Machine-learning estimates, not calculations

I4/mmm Y2BiO2(101) on Cmcm Pd3S(001) by estimated r2SCAN+rVV10 → work of separation 1.85 J/m²
P6422 TaSi2 (0001)/P63/mmc Ti2GaC (0001) by estimated r2SCAN+rVV10 → work of separation 4.89 J/m²
Fm-3m Co2MnGe(110) on P42/mnm RuIn3(101) by estimated r2SCAN+rVV10 (remark: this method failed a lab check: work of separation) → work of separation 2.71 J/m²
P3121 BeF2 (01-11)/Fm-3m MgO (100) by estimated r2SCAN+rVV10 → work of separation 0.87 J/m²